Crystal & Symmetry & Case & Functional & Remark & Formation energy with Fermi level in mid gap [eV] \\
\hline
tetragonal BeSiAs₂ & I-42d, No. 122 & P-for-Si substitution (P_Si), under the most favorable growth conditions for the defect & ML-r²SCAN with HSE06 band edges & further charges may be stable & 0.99 \\
triclinic Zn₃Nb₂O₂(VO₄)₄ & P-1, No. 2 & Zn interstitial (Znᵢ), under the most favorable growth conditions for the defect & ML-r²SCAN with HSE06 band edges & further charges may be stable & -0.25 \\